Estimated by a model fitted to DFT

ML-r2SCAN+rVV10 gives NiGe(101) (Pnma) covered by Hf<sub>5</sub>Ge<sub>3</sub>(10-11) (P6<sub>3</sub>/mcm) a work of separation per unit area of 3.34 J m⁻².

ML-r2SCAN+rVV10 predicts that ZrS<sub>3</sub>(001) (P2<sub>1</sub>/m) covered by CaWO<sub>4</sub>(001) (I4<sub>1</sub>/a) has a work of separation per unit area of 0.25 J m⁻².

ML-r2SCAN+rVV10 gives Hf(10-10) (P6<sub>3</sub>/mmc) covered by Nb<sub>3</sub>Se<sub>4</sub>(10-10) (P6<sub>3</sub>/m) a work of separation per unit area of 2.01 J m⁻².

ML-r2SCAN+rVV10 predicts that AgCl(110) (Fm-3m) covered by Bi<sub>2</sub>OS<sub>2</sub>(001) (P4/nmm) has a work of separation per unit area of 0.67 J m⁻².

ML-r2SCAN+rVV10 predicts that CuAu<sub>3</sub>(111) (Pm-3m) covered by CoGa(110) (Pm-3m) has a work of separation per unit area of 2.55 J m⁻².

ML-r2SCAN+rVV10 predicts that Ga<sub>2</sub>O<sub>3</sub>(100) (C2/m) covered by CuAl<sub>2</sub>(101) (I4/mcm) (remark: this method failed a lab check: work of separation) has a work of separation per unit area of 0.98 J m⁻².

ML-r2SCAN+rVV10 predicts that Sb<sub>2</sub>Te(0001) (P-3m1) covered by Cu<sub>2</sub>SnTe<sub>3</sub>(101) (Imm2) has a work of separation per unit area of 0.5 J m⁻².

ML-r2SCAN+rVV10 gives Al<sub>2</sub>O<sub>3</sub>(01-12) (R-3c) covered by CoGe(100) (C2/m) (remark: this method failed a lab check: work of separation) a work of separation per unit area of 0.97 J m⁻².